Estimated by a model fitted to DFT

Formula, Theory, Remark, Result
P4/mmm NbRu(101) on C2/m BaBiO3(111), ML-predicted r²SCAN+rVV10, this method failed a lab check: work of separation, separation work 3.73 J/m^2
Pm-3m ScAl3(111) on Fm-3m Ir2P(111), ML-predicted r²SCAN+rVV10, -, separation work 3.72 J/m^2
Bi (0001)/Ru-terminated RuSi (111) (caesium chloride structure) stack, ML-predicted r²SCAN+rVV10, "this method has passed no lab check, and failed one on pairs that react", ideal work of separation (W_sep) 1.89 J/m^2
trigonal Co2AlSi2 (11-20)/orthorhombic Ag2BaSnS4 (001) interface, ML-predicted r²SCAN+rVV10, this method failed a lab check: work of separation, separation work 1.26 J/m^2
D0a TaNi3 (010)/cubic Li3Sb (110) interface, ML-predicted r²SCAN+rVV10, this method failed a lab check: work of separation, separation work 2.39 J/m^2
Fd-3m MgCu2(111) on P63/mmc Lu(10-10), ML-predicted r²SCAN+rVV10, -, separation work 3.15 J/m^2
orthorhombic RuSb2 (010)/rhombohedral CuInO2 (01-12) interface, ML-predicted r²SCAN+rVV10, -, separation work 1.27 J/m^2
P63/mmc Hf3Al3C5(0001) on Pm-3m RbGeI3(110), ML-predicted r²SCAN+rVV10, this method failed a lab check: work of separation, separation work 1.27 J/m^2